Machine-learning estimates, not calculations

According to estimated r²SCAN+rVV10, BAs (110) with an In (001) overlayer (remark: this method failed a lab check: work of separation) has a work of separation W_sep of 1.2 J m-2.
According to estimated r²SCAN+rVV10, CaP (10-10) with a MgSe (100) overlayer has a work of separation W_sep of 1 J m-2.
At the estimated r²SCAN+rVV10 level, P63/mmc Ti2InN(0001) on R-3m KErTe2(0001) (remark: this method failed a lab check: work of separation) shows a work of separation W_sep of 0.4 J m-2.
According to estimated r²SCAN+rVV10, Fm-3m Pd(111) on Im-3m Na(111) has a work of separation W_sep of 2 J m-2.
According to estimated r²SCAN+rVV10, I4/mmm TiGa3(001) on Fd-3m LaNi2(111) has a work of separation W_sep of 2.3 J m-2.
According to estimated r²SCAN+rVV10, Ti3AlC (100) with a TaO2 (110) overlayer has a work of separation W_sep of 2.6 J m-2.
According to estimated r²SCAN+rVV10, Sr2TiO4 (001) with a NaLuS2 (0001) overlayer has a work of separation W_sep of 0.7 J m-2.
At the estimated r²SCAN+rVV10 level, Zn(0001) on LaAlO3(11−20) (rhombohedral perovskite structure) (remark: this method failed a lab check: a work of adhesion's change between two substrates) shows a work of separation W_sep of 0.8 J m-2.
At the estimated r²SCAN+rVV10 level, TiO (201) with a BaNb4O6 (001) overlayer shows a work of separation W_sep of 2 J m-2.
At the estimated r²SCAN+rVV10 level, Pr2O2Te (101) with a hexagonal MoTe2 (0001) overlayer shows a work of separation W_sep of 0.3 J m-2.
At the estimated r²SCAN+rVV10 level, SrMg2Sb2 (0001) with a BaSnO3 (110) overlayer shows a work of separation W_sep of 1.2 J m-2.
According to estimated r²SCAN+rVV10, NbSe3 (001) with a Bi2Ir2O7 (100) overlayer has a work of separation W_sep of 0.7 J m-2.